Sc2PLa (R-3m) was studied in ML-r2SCAN meta-GGA, where its plasma frequency ωp equals 2.23 eV.
Within ML-r2SCAN meta-GGA, a single iron impurity atom in manganese metal (Im-3m) is found to have a solution energy relative to the elemental solute of -0.02 eV.
Sc3Nb2Co3O14 (P-1) was studied in ML-r2SCAN+U (remark: without LO-TO splitting), where its top zone-centre optical mode equals 835 cm^-1.
Lu2Ti6VO14 (P6_3mc) was studied in ML-r2SCAN+U, with HSE06's ε∞, where its static dielectric constant κ equals 19.5.